A fitted model's guesses for known or invented materials (not simulated directly)

formula, space group, case, functional, remark, acceptor level (-1/0) above Ev [eV]
barium hafnium fluoride (Ba3HfF10), Cmcm, oxygen on the fluorine site (O_F), ML-HSE06, further charges may be stable, 4.00
Ni6ScAl(BO3)6, R-3, nitrogen on the oxygen site (N_O), ML-HSE06, further charges may be stable, 2.29
CsDyS4, P4/nbm, O on S's site, ML-r²SCAN+rVV10 with HSE06 band edges, further charges may be stable; 4f levels left out, 1.17
strontium silver phosphide (SrAgP), P6_3/mmc, silicon on the phosphorus site (Si_P), ML-HSE06, further charges may be stable, 0.00
Ag2HgSiTe2Se2, C2, vacancy on the silver sublattice (V_Ag), ML-HSE06, further charges may be stable, 0.04
sodium scandium indium sulfide (Na2ScInS4), R-3m, vacancy on the indium sublattice (V_In), ML-r²SCAN+rVV10 with HSE06 band edges, further charges may be stable, 0.92
Na4Li2Mg3Ge15O36, P-1, vacancy on the oxygen sublattice (V_O), ML-r²SCAN with HSE06 band edges, further charges may be stable, 4.50
orthorhombic Ru2Ge3, -, gallium on the germanium site (Ga_Ge), ML-HSE06, further charges may be stable, 0.00
Ca2Ta2O7·2H2O, P-1, lithium on the calcium site (Li_Ca), ML-DD-RSH-CAM, further charges may be stable, 2.74
BeTe, F-43m, Ga on Te's site, ML-r²SCAN with HSE06 band edges, further charges may be stable, 1.25
orthorhombic perovskite yttrium cobaltite, -, tungsten on the cobalt site (W_Co), ML-r²SCAN with HSE06 band edges, further charges may be stable, 3.06
Cu2InBS4, I-4, Be on B's site, ML-r²SCAN with HSE06 band edges, further charges may be stable, 0.16
C8H4F3N, P21/c, O on F's site, ML-r²SCAN+rVV10 with HSE06 band edges, further charges may be stable, 1.96
InSiTe, R-3m, arsenic on the tellurium site (As_Te), ML-r²SCAN+rVV10 with HSE06 band edges, further charges may be stable, 0.02
Y3CuGeSe7, P6_3, antimony on the germanium site (Sb_Ge), ML-HSE06, further charges may be stable, 1.40
Ga3AlP4, P-43m, Ge on P's site, ML-r²SCAN with HSE06 band edges, further charges may be stable, 0.46
SrY2Si3O10, P-1, cobalt on the silicon site (Co_Si), ML-r²SCAN with HSE06 band edges, further charges may be stable, 2.25
Ti8NbV15O56, R3, F on O's site, ML-HSE06, further charges may be stable, 3.58
lithium orthothioborate, Pnma, beryllium on the boron site (Be_B), ML-HSE06, further charges may be stable, 1.02
Ag3Sn2Ge3Bi6, I-43m, vacancy on the silver sublattice (V_Ag), ML-DD-RSH-CAM, further charges may be stable, 0.01
Mg2Si2AsP3, C2, carbon on the arsenic site (C_As), ML-r²SCAN with HSE06 band edges, further charges may be stable, 0.25
SiO2, P3221, N on O's site, ML-PBE0, further charges may be stable, 4.32
titanium tin oxide (TiSn3O8), Immm, boron on the tin site (B_Sn), ML-HSE06, further charges may be stable, 0.78
KRb8Na7S8, R-3, P on S's site, ML-HSE06, further charges may be stable, 2.03